# ML estimates for possibly hypothetical materials

ML-r2SCAN+rVV10 predicts that Pm-3m LaMg(110) on P4/nmm LaSF(001) (remark: this method failed a lab check) has a work of separation per unit area of 1.33 J m⁻².
ML-r2SCAN+rVV10 gives P63cm GdInO3(11-20) on Pm-3m LaAlO3(110) (remark: this method failed a lab check) a work of separation per unit area of 1.60 J m⁻².
ML-r2SCAN+rVV10 predicts that TiNb3O6(10-11) [R-3] with an Ag2SiS3(001) [P21/c] overlayer (remark: this method failed a lab check) has a work of separation per unit area of 0.77 J m⁻².
ML-r2SCAN+rVV10 predicts that SnO2(101) [P42/mnm] with a TiGe2(010) [Fddd] overlayer (remark: this method failed a lab check) has a work of separation per unit area of 2.04 J m⁻².
ML-r2SCAN+rVV10 predicts that Ru(0001) [P63/mmc] with a V2C(110) [Pbcn] overlayer (remark: this method failed a lab check) has a work of separation per unit area of 5.35 J m⁻².
ML-r2SCAN+rVV10 predicts that RbF(100) [Fm-3m] with a Sr(10-10) [P63/mmc] overlayer (remark: this method failed a lab check) has a work of separation per unit area of 0.35 J m⁻².
ML-r2SCAN+rVV10 gives Nb3Te(110) [Pm-3n] with a Ni3Si(110) [Pm-3m] overlayer (remark: this method failed a lab check) a work of separation per unit area of 5.54 J m⁻².
ML-r2SCAN+rVV10 predicts that Ag2BaSnSe4(001) [I222] with a Ru(0001) [P63/mmc] overlayer, coincidence cell 4 (remark: this method failed a lab check) has a work of separation per unit area of 1.94 J m⁻².
ML-r2SCAN+rVV10 predicts that Y3Ge4(001) [Cmcm] with a FePt(101) [P4/mmm] overlayer (remark: this method failed a lab check) has a work of separation per unit area of 2.93 J m⁻².
ML-r2SCAN+rVV10 gives GaBO3(10-14) [R-3c] with a PdHg(101) [P4/mmm] overlayer (remark: this method failed a lab check) a work of separation per unit area of 0.58 J m⁻².
ML-r2SCAN+rVV10 predicts that K3P(10-10) [P63/mmc] with a NaMgF3(001) [Pnma] overlayer, coincidence cell 2 (remark: this method failed a lab check) has a work of separation per unit area of 0.34 J m⁻².
ML-r2SCAN+rVV10 predicts that R-3m KYS2(10-14) on R-3m Sb(01-15) (remark: this method failed a lab check) has a work of separation per unit area of 0.41 J m⁻².
ML-r2SCAN+rVV10 gives La2TiO5(001) [Pnma] with a ZrSi(111) [Cmcm] overlayer (remark: this method failed a lab check) a work of separation per unit area of 1.45 J m⁻².
ML-r2SCAN+rVV10 predicts that YSi2(10-10) [P6/mmm] with a Hf(0001) [P63/mmc] overlayer (remark: this method failed a lab check) has a work of separation per unit area of 3.64 J m⁻².
ML-r2SCAN+rVV10 gives Cu3VSe4(100) [P-43m] with a Th(100) [Fm-3m] overlayer (remark: this method failed a lab check) a work of separation per unit area of 2.00 J m⁻².
ML-r2SCAN+rVV10 gives Cu(111) [Fm-3m] with a NaH(100) [Fm-3m] overlayer (remark: this method failed a lab check) a work of separation per unit area of 1.15 J m⁻².
ML-r2SCAN+rVV10 gives I-4 Ni3P(110) on Fm-3m ThP(100), fit 2 (remark: this method failed a lab check) a work of separation per unit area of 2.28 J m⁻².
ML-r2SCAN+rVV10 gives Pnnm CrB4(100) on R-3m CuInO2(01-12) (remark: this method failed a lab check) a work of separation per unit area of 2.74 J m⁻².
ML-r2SCAN+rVV10 gives P4mm PbTiO3(100) on I4/m Hf5Te4(110), fit 2 (remark: this method failed a lab check) a work of separation per unit area of 1.30 J m⁻².
ML-r2SCAN+rVV10 gives CaGa4O7(110) [C2/c] with a Mo3B2(100) [P4/mbm] overlayer (remark: this method failed a lab check) a work of separation per unit area of 2.56 J m⁻².
ML-r2SCAN+rVV10 gives BaZnO2(0001) [P3121] with an Os(10-11) [P63/mmc] overlayer (remark: this method failed a lab check) a work of separation per unit area of 2.15 J m⁻².
ML-r2SCAN+rVV10 predicts that InS(010) [Pnnm] with a Nb(111) [Im-3m] overlayer (remark: this method failed a lab check) has a work of separation per unit area of 3.21 J m⁻².
ML-r2SCAN+rVV10 predicts that Ge2ON2(110) [Cmc21] with a HfC(100) [Fm-3m] overlayer (remark: this method failed a lab check) has a work of separation per unit area of 1.80 J m⁻².
ML-r2SCAN+rVV10 gives BeTe(110) [F-43m] with a B(01-12) [R-3m] overlayer (remark: this method failed a lab check) a work of separation per unit area of 1.58 J m⁻².
ML-r2SCAN+rVV10 predicts that PbTe(100) [Fm-3m] with a BeO(10-10) [P63mc] overlayer (remark: this method failed a lab check) has a work of separation per unit area of 0.43 J m⁻².
ML-r2SCAN+rVV10 gives MgI2(0001) [P-3m1] with a Sb(0001) [R-3m] overlayer (remark: this method failed a lab check) a work of separation per unit area of 0.20 J m⁻².
ML-r2SCAN+rVV10 gives Fe3Al(100) [Fm-3m] with an Y2C(0001) [R-3m] overlayer (remark: this method failed a lab check) a work of separation per unit area of 2.75 J m⁻².
ML-r2SCAN+rVV10 gives I4mm Pb2ZrTiO6(110) [perovskite (100)] on P-4m2 Ga2AsP(100) [zincblende (110)] (remark: this method failed a lab check) a work of separation per unit area of 0.85 J m⁻².
ML-r2SCAN+rVV10 gives RbIO3(11-20) [R3m] with a ThNiSn(110) [F-43m] overlayer (remark: this method failed a lab check) a work of separation per unit area of 2.36 J m⁻².
ML-r2SCAN+rVV10 gives Pnma Na2S5(110) on P-3m1 HfSe2(0001) (remark: this method failed a lab check) a work of separation per unit area of 0.20 J m⁻².
ML-r2SCAN+rVV10 predicts that SnS(100) [Pnma] with an YB12(100) [Fm-3m] overlayer (remark: this method failed a lab check) has a work of separation per unit area of 1.08 J m⁻².
ML-r2SCAN+rVV10 predicts that Lu2Ti2O7(110) [Fd-3m] with a MgAl2O4(110) [Fd-3m] overlayer (remark: this method failed a lab check) has a work of separation per unit area of 1.67 J m⁻².